ScAl3Ti4O12 in R3, Ga atom occupying a Ti lattice site (Ga_Ti); ML-DD-RSH-CAM (remark: further charges may be stable); transition level ε(+/0) measured from the VBM 1.3 eV
hafnium triselenide (HfSe3) in P21/m, Ge atom occupying a Se lattice site (Ge_Se); ML-r2SCAN+rVV10 with HSE06 band edges (remark: further charges may be stable); transition level ε(+/0) measured from the VBM 0.3 eV
Mg2SiTe4 in Pnma, Te-site vacancy (V_Te); ML-r2SCAN with HSE06 band edges (remark: further charges may be stable); transition level ε(+/0) measured from the VBM 0.6 eV
Cu2SnO4 in Imma, N on O's site; ML-r2SCAN with HSE06 band edges (remark: further charges may be stable); transition level ε(+/0) measured from the VBM 0.4 eV
ScAlTeO6 in P-31c, interstitial O; ML-r2SCAN with HSE06 band edges (remark: further charges may be stable); transition level ε(+/0) measured from the VBM 1.5 eV
Na21Ga7SnS23 in P3, S-on-Ga antisite defect (S_Ga); ML-hybrid DFT (HSE06) (remark: further charges may be stable); transition level ε(+/0) measured from the VBM 1.1 eV
NaZnGaTe3 in Cm, Al atom occupying a Zn lattice site (Al_Zn); ML-DD-RSH-CAM (remark: further charges may be stable); transition level ε(+/0) measured from the VBM 1.9 eV
K2TcO3F3 in P3m1, C atom occupying an O lattice site (C_O); ML-r2SCAN with HSE06 band edges (remark: further charges may be stable); transition level ε(+/0) measured from the VBM 3.0 eV
Mg3ZnO4 in P-43m, Co atom occupying a Mg lattice site (Co_Mg); ML-hybrid DFT (HSE06) (remark: further charges may be stable); transition level ε(+/0) measured from the VBM 1.7 eV
LaCuSe2 in P21/c, F atom occupying a Se lattice site (F_Se); ML-r2SCAN with HSE06 band edges (remark: further charges may be stable); transition level ε(+/0) measured from the VBM 1.7 eV
Nb4Tc2O17 in P321, vanadium atom occupying a Nb lattice site; ML-r2SCAN with HSE06 band edges (remark: further charges may be stable); transition level ε(+/0) measured from the VBM 1.1 eV
Mg3B2N4 in Pnnm, Mg self-interstitial (Mg_i); ML-r2SCAN with HSE06 band edges (remark: further charges may be stable); transition level ε(+/0) measured from the VBM 3.5 eV
Ra3Hf2O7 in Fmm2, O self-interstitial (O_i); ML-DD-RSH-CAM (remark: further charges may be stable); transition level ε(+/0) measured from the VBM 1.5 eV
C2H5NaO6P2Zn in P21/c, F atom occupying an O lattice site (F_O); ML-hybrid DFT (HSE06) (remark: further charges may be stable); transition level ε(+/0) measured from the VBM 4.3 eV
NaAl7Ag4Sb2Se8S2 in P1, Se-on-Al antisite defect (Se_Al); ML-r2SCAN with HSE06 band edges (remark: further charges may be stable); transition level ε(+/0) measured from the VBM 0.6 eV
Sr2MgTe3 in Pnma, Cl atom occupying a Te lattice site (Cl_Te); ML-r2SCAN with HSE06 band edges (remark: further charges may be stable); transition level ε(+/0) measured from the VBM 2.3 eV